SeTeZn2 (Cm), Na in an interstitial position, at the allowed chemical potentials that minimize its formation energy | ML-r2SCAN+rVV10 with HSE06 band edges (remark: further charges may be stable) | formation energy with Fermi level in mid gap: 0.95 eV
amorphous La1O0.91N0.39 on Ga2AsP | ML-r2SCAN with hybrid band edges (remark: a learned potential made the glass; this method failed a lab check) | electron barrier: 0.50 eV
Cl6GdNaRb2 (P21) | ML-HSE06 | electronic permittivity: 2.51
O8SnTi3 (P2), O interstitial, at the allowed chemical potentials that minimize its formation energy | ML-r2SCAN with HSE06 band edges (remark: further charges may be stable) | formation energy with Fermi level in mid gap: 3.33 eV
amorphous SiO2/HfO2 stack with an oxide layer whose cations are 50% dysprosium and 50% molybdenum | ML-r2SCAN (remark: a learned potential made the glass; this method failed a lab check; the HfO2 is largely crystalline) | threshold shift: -0.237 V
Cd2NpO6Pd (C2/m) | ML-r2SCAN and HSE06 | electronic permittivity: 5.43
LuB2N2H10 bilayer | ML-r2SCAN+rVV10 (remark: this method failed a lab check) | work of separation: 0.303 J/m²
AlGa2N3Si9 (R-3) | ML-HSE06 with spin-orbit coupling where it matters, averaged at 300 K, over all directions | mean hole mass in HSE06: 0.37 mₑ
PtTa2 (Fm-3m) | ML-PBEsol with spin–orbit coupling | phonon-limited resistivity at 300 K: 38.2 μΩ cm
Cs2KSb(10-12) surface (P63/mmc), from the bulk band edges | ML-HSE06 | ionization energy: 2.20 eV
RbBiO2 (C2/c), (110) surface | ML-r2SCAN+rVV10 | surface energy: 0.33 J/m2
NbO/Cd2SeTe(001) | ML-r2SCAN | interface energy: -0.65 J/m²
melt-quenched amorphous SiNbZrOxNy (Si:Nb:Zr = 65:27:8, O:N = 52:48) | ML-r2SCAN+rVV10 (remark: a learned potential made the glass) | density: 3.73 g/cm³
Cs2Ge11N10Na2P2Sn (Pm) | ML-G0W0 with spin-orbit coupling | predicted band gap: 2.60 eV
Ca2Sb2O7 (P21), (001) surface | ML-r2SCAN | ionization energy: 5.98 eV
SrBeGe2N4 (Pc), (010) surface | ML-r2SCAN | ionization energy: 4.29 eV
Ge2HgO16Os4W (I41/a), vacant O site, at the allowed chemical potentials that minimize its formation energy | ML-r2SCAN with HSE06 band edges (remark: further charges may be stable) | formation energy with Fermi level in mid gap: 1.84 eV
Ba2ZnN2(001) on NaI(100) | ML-r2SCAN+rVV10 with HSE06 band edges | valence offset (film less substrate): 2.22 eV
interface between Ta(110) and MoC(10−11) (tungsten carbide structure) | ML-r2SCAN+rVV10 (remark: this method failed a lab check) | work of separation: 4.72 J/m²
LiPdAlBr6 (P-31c) | ML-r2SCAN and HSE06 | static dielectric constant: 7.1
R-3m Ca2AsI(10-14) on P63/mmc BN(0001) | ML-r2SCAN+rVV10 with HSE06 band edges | valence offset (film less substrate): 2.84 eV
crystalline IrPt on amorphous SiO2 | ML-r2SCAN (remark: a learned potential made the glass) | unrelaxed work of separation: 0.46 J/m²
WIr/a-SiO2 stack | ML-r2SCAN (remark: a learned potential made the glass) | unrelaxed work of separation: 1.20 J/m²
CuS2Y (I-42d), Y–Cu antisite pair, charge: 0 | ML-r2SCAN | energy to exchange two nearby atoms: 2.59 eV
CdGeNp2S4(120) surface (Pmn21), from the bulk band edges | ML-HSE06 | ionization energy: 4.86 eV
Mg3Mn/a-ZrO2 stack, with 7 interfacial O atoms per nm² | ML-r2SCAN (remark: a learned potential made the glass) | unrelaxed work of separation: 3.28 J/m²
Pm-3m K3OI(100) on R-3m RbLaO2(10-14) | ML-r2SCAN+rVV10 (remark: this method failed a lab check) | work of separation: 0.76 J/m²
CuGaK2S3(010) surface (C2/m) | ML-r2SCAN | ionization energy: 3.71 eV
GeY (I41/amd) | ML-r2SCAN+rVV10 | formation energy: -0.95 eV/atom
ML MoSi2N4 supported on Sb(0001) | ML-r2SCAN+rVV10 | unrelaxed work of separation: 0.24 J/m²
Se4SnSr3 (I-43m) | ML-r2SCAN+rVV10 | mean lattice thermal conductivity with one isotope of each element at 300 K by the Boltzmann equation in r2SCAN: 1.97 W/(m K)
BrN2SbSc4 (P-6m2) | ML-r2SCAN | plasma frequency: 3.74 eV